Estimated by a model fitted to DFT

According to ML-r²SCAN, selenium diffusing interstitially in wurtzite AlN (doubly negative) has a migration barrier of 1.41 eV.